| crystal | method | remark | result |
|---|---|---|---|
| interface of In0.375Ga0.625As0.4375Sb0.5625 with InxAl1−xSb (x = 0.25), strained to AlP0.0625Sb0.9375 (001) | ML-HSE06 + SOC | this method failed a lab check | CBO (In0.25Al0.75Sb relative to In0.375Ga0.625As0.4375Sb0.5625) 0.97 eV |
| interface of InxAl1−xN (x = 0.125) with In0.125Al0.75Ga0.125N, strained to AlN (0001) | ML-HSE06 + SOC | this method failed a lab check | CBO (In0.125Al0.75Ga0.125N relative to In0.125Al0.875N) -0.16 eV |